Note: every value here is a machine-learned estimate of the named method's result; none was calculated or measured. Some random noise has been added.

Next is substitutional Mo and one B atom in an interstitial position on neighbouring sites in germanium, where ML-predicted HSE06 puts the defect-pair binding energy (all species neutral, positive for attraction) at 2.7 eV.
Note that the ML-predicted r2SCAN work of separation for the Sn(100)/α-MoB-type WB(110) interface after the addition of 3/4 ML of P (remark: not checked against measurements) is 0.31 J/m².
The ML-predicted HSE06 prediction for the defect-pair binding energy of the Cr_i defect and Fe at a site normally held by Ti side by side in tetragonal SrTiO3 (remark: all defects neutral) is 4.8 eV.
The short answer is that the ML-predicted r2SCAN separation energy per unit area (after relaxation, impurity kept on the side that minimizes the energy) for the In(101)/Ni2Si(210) (Co2Si structure) interface after the addition of 12.1 Cl atoms per square nanometre (remark: not checked against measurements) is 0.3 J/m2.
ML-predicted r2SCAN | spinel-type ZnGa2O4(001) covered first with F impurities at 8.7e14 cm⁻² and then with CuPd(110) (remark: not checked against measurements) | film-substrate work of separation (including relaxation, with the impurity remaining on the surface where it is more stable) | about 1.09 J/m²
